Task: estimate the ML-r2SCAN+rVV10 with HSE06 band edges result for Al on Si's site in Ag2CdSiSe4 (I-42m) (remark: further charges may be stable).
Answer: acceptor ionization energy (1-/0) 0.09 eV